Neural-network predictions for possibly hypothetical materials (not calculations).

Crystal & Space group & System & Theory & Remark & Result \\
\hline
GaSb & No. 186 & Sn substituting for Sb, in the growth that favours it most & ML-r2SCAN+rVV10 with HSE06 band edges & further charges may be stable & ΔE$_f$(q = 0) with the Fermi energy at the VBM 0.4 eV \\
Sr2Zn2As2ClF & P4/nmm & - & ML-r2SCAN shifted to the HSE06 gap & - & birefringence in the long-wavelength limit 0.21 \\